Estimated by a model fitted to DFT

Task: estimate the surrogate HSE06 result for a nearest-neighbor pair of interstitial Li and a Hf vacancy in HfO2 (space group Pca21) (remark: shallow levels aren't counted).
Answer: position of the +1/0 level above the VBM 1.44 eV